Rough figures, taken from calculations and perturbed at random

approximate HSE06 gives a nearest-neighbor $\mathrm{O_{i}}$–$\mathrm{O_{i}}$ pair in monoclinic zirconium dioxide (remark: O_i–O_i(0) is lower with its parts further apart) a (0/-2) thermodynamic transition level above the valence band edge of 2.69 eV.